Rough figures, taken from calculations and perturbed at random

| crystal | system | functional | remark | migration energy along [0 1 0] [eV] |
|---|---|---|---|---|
| θ-alumina | Geᵢ migration, +4 charge state | approximate r2SCAN meta-GGA | In r2SCAN a form with the displaced host atom further from the guest, or the host further rearranged, lies up to 0.2 eV below the lowest compact form | 1.41 |